Rough figures, taken from calculations and perturbed at random

formula & case & functional & E$_{m}$ (3D) [eV] \\
\hline
zinc blende aluminium arsenide & $\mathrm{Br_{i}}$ diffusion, singly positive & approximate r2SCAN & 1.18 \\